* GeS$_2$ [Pna2$_1$]: ML-DD-r2SCANH with spin-orbit coupling difference between the lowest direct and fundamental band gaps (E$_{dir}$ − E$_g$) in DD-r2SCANH 0.045 eV
* RhLuS [P213]: ML-DD-r2SCANH with spin-orbit coupling difference between the lowest direct and fundamental band gaps (E$_{dir}$ − E$_g$) in DD-r2SCANH 0.068 eV